Neural-network predictions for known or invented materials (not first-principles results)

Calculations on tetragonal Hf2SN2 in #139 with ML-DFT-r2SCAN yield a bulk modulus B of 133 GPa.
Calculations on tetragonal SrWO4 in #141 with ML-r2SCAN+rVV10 yield a bulk modulus B of 71 GPa.